film of PtSe₂(0001) on Gd₂BiO₂(101), fit 2; ML-r2SCAN+rVV10 (remark: this method failed a lab check); work of interfacial separation 0.80 J/m^2
amorphous Al–Ge–Zr–Si–O (12.4 at.% Al, 12.4 at.% Ge, 6.7 at.% Zr, 3.9 at.% Si and 64.6 at.% O); ML-r2SCAN+rVV10 (remark: a learned potential made the glass); density ρ 3.92 g/cc
amorphous Ge37Si5Se58; an ML model of a learned potential; density ρ 4.34 g/cc
ZrBi (space group Fm-3m), (100) surface; ML-r2SCAN+rVV10; work function φ 4.03 eV
pectolite (NaCa₂Si₃O₈(OH)), nitrogen at the oxygen position (N_O); ML-DD-RSH-CAM (remark: further charges may be stable); (1+/0) charge transition level above the VBM 1.91 eV
TiZnAg (space group #186); ML-r2SCAN meta-GGA; predicted band-gap energy 0.00 eV
Rh(111)/Ti-ended Ti₃AlC₂(0001) stack; ML-r2SCAN+rVV10 (remark: this method failed a lab check); work of separation (WoS) 6.10 J/m^2
Ba₂PbUS₆ (space group #12); ML-r2SCAN+rVV10; heat of formation -1.69 eV/atom
1L ZrNCl supported on Hf(0001); ML-r2SCAN+rVV10; unrelaxed separation energy per unit area 1.07 J/m^2
InₓGa₁₋ₓAs (x = 0.5)/Cd₀.₁₂₅Mg₀.₈₇₅S₀.₄₃₇₅Te₀.₅₆₂₅ heterojunction (substrate: MgS(001)); ML-HSE06 + SOC (remark: this method failed a lab check); valence band offset Ev(In₀.₅Ga₀.₅As) − Ev(Cd₀.₁₂₅Mg₀.₈₇₅S₀.₄₃₇₅Te₀.₅₆₂₅) 0.71 eV
SrY₄In₁₉Rh₈ (space group #99); ML-r2SCAN meta-GGA; heat of formation -0.56 eV/atom
RuAl(110)/WO₃(1̄01) stack; ML-r2SCAN+rVV10 with HSE06 band edges; n-type SBH -0.04 eV